Formula, Space group, Case, Theory, Remark, Result
SbIrO3, Pnma, (100) surface, an ML model of the study of adsorption in HSE06 (starting from r2SCAN's structures), -, hydrogen adsorption energy calculated with the HSE06 hybrid functional -0.42 eV
CuGaBS, Cc, (010) surface, ML-r2SCAN+rVV10, -, VBM depth below vacuum 4.98 eV
C12H9MnO3S, P21/m, -, ML-r2SCAN+rVV10, -, average electron effective mass 6.9 m_e
K2ZnGeS4, C2/c, (001) surface, ML-r²SCAN, -, E_surf 0.24 J/m2
Ga2TeS2, Imm2, -, ML-r²SCAN, -, average electron effective mass 0.272 m_e
interface between bismuth(0001) and magnesium titanate (10−14), -, -, ML-r2SCAN+rVV10, this method failed a lab check, work of separation (WoS) 0.34 J/m2
"GaAs0.3125Sb0.6875/AlAs0.875Sb0.125 heterojunction, pseudomorphic on InP(001)", -, -, ML-HSE06 with spin–orbit coupling, this method failed a lab check, conduction band lineup (AlAs0.875Sb0.125 measured from GaAs0.3125Sb0.6875) 0.01 eV
LaY2Sb3Se9, P21, "neutral V_Sb defect, Sb-rich", ML-r2SCAN+rVV10, -, formation enthalpy 1.41 eV
glassy Sn-Al-Ta-O (cation ratio Sn:Al:Ta = 62:25:13), -, -, ML-r2SCAN+rVV10, a learned potential made the glass, elastic modulus 134 GPa
RaCaV2O6, C2, -, ML-r2SCAN+U and HSE06, -, ε_∞ 4.83
rhodium (Rh), Fm-3m, Sc at infinite dilution, ML-r²SCAN, -, heat of solution ΔH_sol from the pure element -2.36 eV
amorphous Hf41Ti35Co24 oxide, -, -, ML-r2SCAN+rVV10, a learned potential made the glass, ρ 6.84 g/cm³
"Fm-3m Pt(110) on Pm-3m RuAl(110), fit 2", -, -, ML-r2SCAN+rVV10, this method failed a lab check, work of interfacial separation 4.81 J/m2
COF, Pnma, -, ML-HSE06, -, estimated band-gap energy 6.09 eV
glassy (Al0.52Bi0.48)2O3, -, -, ML-r2SCAN with HSE06's shift, a learned potential made the glass; this method failed a lab check, estimated Tauc gap 3.63 eV
2L-NbOsS4, -, -, ML-r2SCAN+rVV10, this method failed a lab check, interlayer separation energy 0.370 J/m2
InGa5Sn, P4/mmm, -, ML-r²SCAN, -, rigidity modulus 8.6 GPa
"molybdenum phosphide (10-10) [P-6m2] deposited on beryllium sulfide (100) [F-43m], fit 2", -, -, ML-r2SCAN+rVV10 with HSE06 band edges, this method failed a lab check, n-type SBH 2.23 eV
antiperovskite Co3PdN, -, -, ML-r²SCAN, -, estimated band-gap energy 0.00 eV
BaSnO3/Ba0.5Pb0.5HfO3 on PrScO3(001), -, -, an ML model of a dielectric-dependent hybrid with spin–orbit coupling, this method failed a lab check, conduction band lineup (Ba0.5Pb0.5HfO3 measured from BaSnO3) 1.71 eV
Be2B2O5, Cm, temperature: 300, ML-r²SCAN, -, "directionally averaged lattice thermal conductivity κ_l at 300 K for a monoisotopic composition (Peierls–Boltzmann equation, r2SCAN) 88 W m-1 K-1"
"zinc telluride/Al0.8125Ga0.1875N heterojunction, pseudomorphic on AlN(0001)", -, -, ML-HSE06 with spin–orbit coupling, this method failed a lab check, valence band lineup (ZnTe measured from Al0.8125Ga0.1875N) 2.14 eV
Ti2GeFe3, P3m1, "neutral V_Fe defect, Fe-rich", ML-r²SCAN, -, formation enthalpy 1.50 eV
Tl2Pb3Br8, C2/m, -, ML-r2SCAN+rVV10, -, average electron effective mass 0.57 m_e
dysprosium aluminate perovskite, -, Ti_Dy defect, ML-r2SCAN with HSE06 band edges, further charges may be stable; 4f levels left out, charge-state transition level (+/0) referenced to the VBM 3.52 eV
KHg4Ga5S12, Cm, -, ML-r²SCAN, -, effective mass of a hole (m*_h) 1.44 m_e
NbWS4, P-6m2, -, ML-r2SCAN+rVV10, -, estimated band-gap energy 0.00 eV
Hf4RuZn3, P4/mmm, -, "ML-r2SCAN, quasi-harmonic to first order", -, r2SCAN-calculated average linear thermal expansivity at T = 300 K 8.7 ×10⁻⁶ K⁻¹
Ti4Ta2C3K3, C2/c, -, ML-r²SCAN, -, estimated band-gap energy 0.00 eV
(31-2)-oriented Li3InRh2O6 surface, C2/m, -, ML-r²SCAN, -, E_surf 1.20 J/m2
LiPtAl2, Fm-3m, -, ML-r²SCAN, -, enthalpy of formation -0.89 eV per atom
(110)-oriented BaTiGa2P6N14 surface, I-4, -, "ML-BEEF-vdW, on RPBE's structures", -, S adsorption energy (BEEF-vdW) -0.80 eV